These calculated values have been blurred a little, so none is exact.

Question: For Ga on Si's site next to interstitial H in zinc-blende SiGe (F-43m, an ordered alloy), what is the metastable (−1/−2) charge transition level above the VBM in approximate HSE06? Answer: about 0.94 eV.
[approximate r²SCAN] The metastable (−1/−2) charge transition level above the VBM for Si on C's site next to interstitial O in 4H-SiC (P63mc) is about 1.86 eV.
Here the metastable (+6/+5) charge transition level above the VBM for a carbon atom occupying an oxygen lattice site (CO) in hafnia (Pca2₁) (remark: the host may rearrange around C_O(+6); C_O(+6) may not be converged) is given by approximate r²SCAN as 2.71 eV.
According to approximate HSE06, the metastable (0/−1) charge transition level above the VBM for O on N's site next to interstitial H in Si2N2O (Cmc21) equals 6.46 eV.
The table lists the approximate r²SCAN metastable (0/−1) charge transition level above the VBM for the hafnium–vacancy complex (HfGa–VGa) in beta-gallium(III) oxide (C2/m) (remark: Hf_Ga–v_Ga can rearrange into a lower defect) as 0.72 eV.
The short answer is that the approximate HSE06 metastable (−1/−2) charge transition level above the VBM for the vacancy–lithium complex (v(Hf)–Liᵢ) in monoclinic hafnia (P2₁/c) is about 2.00 eV.
